# Learned estimates of DFT results for real and hypothetical materials

Crystal  Method  Remark  Electron barrier height [eV]
InAs–amorphous Zr₀.₉In₀.₁O₁.₉₅ interface  ML-r2SCAN with hybrid band edges  a learned potential made the glass; this method failed a lab check  2.71
Si–amorphous Mg₀.₉Hf₀.₁O₁.₁ interface  ML-r2SCAN with hybrid band edges  a learned potential made the glass; this method failed a lab check  1.41
4H-SiC–amorphous Ti₀.₇Al₀.₃O₁.₈₅ interface  ML-r2SCAN with hybrid band edges  a learned potential made the glass; this method failed a lab check  -0.23
GaN–amorphous Sn₀.₆Al₀.₄O₁.₈ interface  ML-r2SCAN with hybrid band edges  a learned potential made the glass; this method failed a lab check  -0.41
amorphous Be0.9Hf0.1O1.1 on InGaAs2  ML-r2SCAN with hybrid band edges  a learned potential made the glass; this method failed a lab check  3.87
GaSb–amorphous Ge₀.₉Al₀.₁O₁.₉₅ interface  ML-r2SCAN with hybrid band edges  a learned potential made the glass; this method failed a lab check  1.16
WS₂ monolayer–amorphous P₀.₆Al₀.₄O₂.₁ interface  ML-r2SCAN with hybrid band edges  a learned potential made the glass; this method failed a lab check  2.53
InSb–amorphous TiO₁.₇₁N₀.₁₉ interface  ML-r2SCAN with hybrid band edges  a learned potential made the glass; this method failed a lab check  1.55
WS₂ monolayer–amorphous Y₀.₉Ga₀.₁O₁.₅ interface  ML-r2SCAN with hybrid band edges  a learned potential made the glass; this method failed a lab check  2.96
Ga₂AsSb–amorphous YNO₄ interface  ML-r2SCAN with hybrid band edges  a learned potential made the glass; this method failed a lab check  2.04
MoSe₂ monolayer–amorphous Zr₀.₆Ge₀.₄O₂ interface  ML-r2SCAN with hybrid band edges  a learned potential made the glass; this method failed a lab check  1.19
4H-SiC–amorphous Al₀.₇Ge₀.₃O₁.₆₅ interface  ML-r2SCAN with hybrid band edges  a learned potential made the glass; this method failed a lab check  0.50
Si–amorphous Lu₀.₇Si₀.₃ON₀.₄₃ interface  ML-r2SCAN with hybrid band edges  a learned potential made the glass; this method failed a lab check  1.65
Ge–amorphous Al₀.₅Si₀.₅N₁.₁₇ interface  ML-r2SCAN with hybrid band edges  a learned potential made the glass; this method failed a lab check  2.13
InGaAs₂–amorphous SnO₁.₂₂N₀.₅₂ interface  ML-r2SCAN with hybrid band edges  a learned potential made the glass; this method failed a lab check  0.17
amorphous Sr0.8Si0.2O1.2 on Si  ML-r2SCAN with hybrid band edges  a learned potential made the glass; this method failed a lab check  1.38